- Sm$_{3}$Cu$_{4}$Sn$_{4}$ (space group P2/m): ML-r2SCAN meta-GGA intrinsic resistivity at 300 K 26 micro-ohm cm
- CsKSc$_{6}$Al$_{2}$Si$_{5}$ (space group Pm): ML-r2SCAN meta-GGA intrinsic resistivity at 300 K 83 micro-ohm cm
- rhombohedral ErSr2B3 (space group R-3m): ML-DFT (PBEsol) intrinsic resistivity at 300 K 24 micro-ohm cm
- HfNbBi$_{2}$ (space group P2$_{1}$/m): ML-r2SCAN meta-GGA intrinsic resistivity at 300 K 29 micro-ohm cm
- Cr$_{2}$Ni$_{2}$Mo$_{2}$C (space group R3): ML-r2SCAN meta-GGA intrinsic resistivity at 300 K 103 micro-ohm cm
- Cu2PdTe6 (space group P21/c): ML-PBEsol + SOC intrinsic resistivity at 300 K 68 micro-ohm cm
- Ta$_{2}$Sb (space group I4/mmm): ML-r2SCAN meta-GGA intrinsic resistivity at 300 K 30 micro-ohm cm
- TmNiRh (space group Pnma): ML-r2SCAN meta-GGA intrinsic resistivity at 300 K 35 micro-ohm cm
- Y3AlC3 (space group Pmma): ML-r2SCAN meta-GGA intrinsic resistivity at 300 K 36 micro-ohm cm
- rhodium diphosphide (space group Pnnm): ML-DFT (PBEsol) intrinsic resistivity at 300 K 32 micro-ohm cm
- Ba$_{2}$Rh$_{3}$ (space group Cmce): ML-DFT (PBEsol) intrinsic resistivity at 300 K 66 micro-ohm cm
- ScMn$_{2}$Nb$_{4}$VMo (space group P4mm): ML-PBEsol + SOC intrinsic resistivity at 300 K 45 micro-ohm cm
- La$_{2}$Au$_{2}$Sn (space group P4/mbm): ML-r2SCAN meta-GGA intrinsic resistivity at 300 K 61 micro-ohm cm
- Ti$_{8}$SnO (space group C222$_{1}$): ML-DFT (PBEsol) intrinsic resistivity at 300 K 144 micro-ohm cm
- ScHf$_{2}$Ga (space group P4/mmm): ML-r2SCAN meta-GGA intrinsic resistivity at 300 K 53 micro-ohm cm
- Mn$_{3}$NTe (space group Pm-3m): ML-r2SCAN meta-GGA intrinsic resistivity at 300 K 59 micro-ohm cm
- Sr3V2Ga6Cu6Si (space group Cmmm): ML-r2SCAN meta-GGA intrinsic resistivity at 300 K 57 micro-ohm cm
- CaCoGe (space group Pnma): ML-DFT (PBEsol) intrinsic resistivity at 300 K 82 micro-ohm cm
- Y3ScTa2S10 (space group R3m): ML-PBEsol + SOC intrinsic resistivity at 300 K 129 micro-ohm cm
- Y3Pt5 (space group P4/mmm): ML-DFT (PBEsol) intrinsic resistivity at 300 K 12 micro-ohm cm
- Mo$_{2}$GaC (space group P6$_{3}$/mmc): ML-r2SCAN meta-GGA intrinsic resistivity at 300 K 33 micro-ohm cm
- CaScNi$_{3}$Ir (space group R-3m): ML-r2SCAN meta-GGA intrinsic resistivity at 300 K 39 micro-ohm cm
- Y$_{2}$Pt$_{2}$In (space group P4/mbm): ML-r2SCAN meta-GGA intrinsic resistivity at 300 K 35 micro-ohm cm
- SrSc$_{8}$Si$_{9}$ (space group Cmcm): ML-r2SCAN meta-GGA intrinsic resistivity at 300 K 48 micro-ohm cm
- TaNb$_{15}$BiS$_{28}$ (space group P4mm): ML-DFT (PBEsol) intrinsic resistivity at 300 K 183 micro-ohm cm
- ordered Fe$_{3}$Sn$_{0.5}$Ge$_{0.5}$N (space group Fd-3m): ML-r2SCAN meta-GGA intrinsic resistivity at 300 K 88 micro-ohm cm
- TaN6Al (space group P6/mmm): ML-r2SCAN meta-GGA intrinsic resistivity at 300 K 55 micro-ohm cm
- Sn$_{2}$MnMg (space group Fm-3m): ML-DFT (PBEsol) intrinsic resistivity at 300 K 27 micro-ohm cm
- Ba$_{3}$Ca$_{2}$Cr$_{2}$P$_{2}$O$_{5}$ (space group I4/mmm): ML-DFT (PBEsol) intrinsic resistivity at 300 K 73 micro-ohm cm
- PdAg$_{2}$B$_{2}$ (space group Fddd): ML-r2SCAN meta-GGA intrinsic resistivity at 300 K 22 micro-ohm cm
- ScRh3Si2 (space group Imma): ML-r2SCAN meta-GGA intrinsic resistivity at 300 K 26 micro-ohm cm
- YTc2 (space group P63/mmc): ML-DFT (PBEsol) intrinsic resistivity at 300 K 75 micro-ohm cm